Q: What does ML-DFT-r2SCAN give for the PtBi2–Cd2SeTe(001) interface?
A: The interface energy is 0.61 J m⁻².

Q: What does ML-r2SCAN+rVV10 on a learned potential's paths give for migration of the cobalt vacancy in C14H14CoBr5Se3 in P2/c (ion charge: 1, path: the easiest)?
A: The migration barrier is 1.42 eV.

Q: What does ML-r2SCAN+rVV10, quasi-harmonic to first order give for MgAl2BiSb2 in I-4m2?
A: The average linear CTE at 300 K (r2SCAN) is 5.6 10⁻⁶/K.

Task: estimate the ML-DFT-r2SCAN result for Li5TcO6 in C2/m (T/K = 300).
Answer: lattice thermal conductivity without isotope scattering 3.9 W/(m K)

Q: What does ML-r2SCAN+rVV10 give for the GeSi2Se6 (132) surface in Fdd2?
A: The surface formation energy is 0.50 J m⁻².

Q: What does ML-r2SCAN+rVV10 give for C28H28Be2I2N6O2 in P-1?
A: The mh* is 7.1 mₑ.

Task: estimate the ML model of a learned potential result for S0.64Si0.28Ge0.08 glass.
Answer: ρ 1.81 g/cm3

Q: What does ML-r2SCAN+rVV10 with HSE06 band edges give for the 1L-h-BN/PtTe interface (remark: this method failed a lab check)?
A: The electron Schottky barrier is 3.58 eV.

Q: What does ML-DFT-r2SCAN give for the (10-12) surface of ZnMoO4 in P3121?
A: The ionization energy is 8.00 eV.

Task: estimate the ML-DFT-r2SCAN result for the Hf_In + In_Hf antisite pair in In2HfO5 in P2_1/c (charge: 0).
Answer: E_f (close antisite pair) 0.39 eV

Q: What does an ML model of a dielectric-dependent hybrid + SOC give for β-Al1.5Ga0.5O3/β-Al0.25In0.25Ga1.5O3 on β-In0.25Ga1.75O3(−201) (remark: this method failed a lab check)?
A: The conduction band offset of the second layer with respect to the first layer is -1.02 eV.

Q: What does ML-DFT-r2SCAN give for FeNi on amorphous Al2O3 with 4.5 O/nm² between them (remark: a learned potential made the glass)?
A: The ideal work of separation with unrelaxed surfaces is 2.18 J m⁻².

Task: estimate the ML-r2SCAN with HSE06 band edges result for Ag_Zn in BaZn2O3 in Immm (growth conditions giving the lowest defect formation energy) (remark: further charges may be stable).
Answer: defect formation energy at mid-gap 0.72 eV

Q: What does ML-r2SCAN+rVV10 give for ZnSnInOx glass (Zn:Sn:In = 69:26:5) (remark: a learned potential made the glass)?
A: The E_form is -1.64 eV atom⁻¹.

Task: estimate the ML-r2SCAN+rVV10 result for Cs2PtSe2 in Immm (T/K = 300).
Answer: lattice thermal conductivity without isotope scattering 2.41 W/(m K)

Q: What does ML-r2SCAN+rVV10 give for I41md NbP(001) on Fd-3m Co3O4(110) (remark: this method failed a lab check)?
A: The work of separation is 3.79 J m⁻².

Q: What does ML-HSE06+D3 give for Na2Mg2S3 in R-3m?
A: The estimated band-gap energy is 3.93 eV.

Q: What does ML-DFT-r2SCAN give for the (111) surface of LiPtAl2 in Cmme?
A: The WF is 3.43 eV.

Q: What does ML-DFT-r2SCAN give for AlCu15As2Pd18 in F-43m?
A: The plasma frequency ωp is 3.74 eV.

Q: What does ML-r2SCAN+rVV10 give for amorphous Ag32Ge26Te42 (remark: a learned potential made the glass)?
A: The tensile modulus is 36.3 GPa.

Q: What does ML-DFT-r2SCAN give for Nb12PtZn3 in Pmmm?
A: The plasma frequency ωp is 2.98 eV.

Task: estimate the ML-r2SCAN with HSE06 band edges result for Te_i in ZrTeS in P2_13 (growth conditions giving the lowest defect formation energy) (remark: further charges may be stable).
Answer: defect formation energy at mid-gap 2.74 eV

Q: What does ML-r2SCAN+rVV10 give for Pd(001) bonded to rock salt-type CaO(001) (remark: this method failed a lab check)?
A: The work of separation is 1.18 J m⁻².

Task: estimate the ML-r2SCAN with HSE06's shift result for Sb0.41Te0.25As0.24S0.1 glass (remark: a learned potential made the glass; this method failed a lab check).
Answer: estimated optical gap E_opt from Tauc extrapolation 0.49 eV